Output of a DFT surrogate for real and hypothetical materials (not calculations).

When double perovskite Sr2ScNbO6 (P2_1/c) is calculated with ML-DD-r²SCANH with spin-orbit coupling, the predicted energy gap is 5.51 eV.

When the Au3In/4H-SiC (000-1) metal-semiconductor junction is calculated with ML-r²SCAN, the interfacial energy is 1.47 J m⁻².